Approximate values: calculated results with some random noise added.

Within approximate r2SCAN+rVV10 with HSE06 band edges, the VBO (film relative to the substrate) for cubic In2O3(100) covered by tetragonal BaSe3(001) comes to about 1.5 eV.
According to approximate r2SCAN (Ansatz), the GB segregation energy E_seg per defect for the Co Σ9(221) GB with interstitial P at site 1 equals -0.39 eV.
The segregation energy relative to the bulk for sample 3 of the junction between amorphous Mo0.33Si0.67 and the underlying Si with one Al atom in an interstice of the film (site 2, coordination shell of 1 Mo and 5 Si), according to approximate HSE06 (VASP, unrelaxed), is about -0.33 eV.
For the Nb_Hf–Y_Hf complex in monoclinic hafnium dioxide, the (0/-1) CTL below the CBM expected from approximate HSE06 is 0.81 eV.
In the approximate HSE06 description of the C_N–Ti_Al complex in wurtzite aluminum nitride, the complex binding energy (positive if bound) for C_N⁻¹ + Ti_Al⁰ -> (C_N-Ti_Al)⁻¹ is 0.0 eV.
We consider Au_i diffusion in garnet Y3Al5O12 (q=-1) (remark: r2SCAN's barrier changed by +0.37 eV from the smaller supercell to the larger, so it may not be converged in the cell's size; In r2SCAN a form with the displaced host atom further from the guest, or the host further rearranged, lies up to 0.9 eV below the lowest compact form), for which the approximate HSE06 migration energy (Em) for three-dimensional transport is about 1.5 eV.
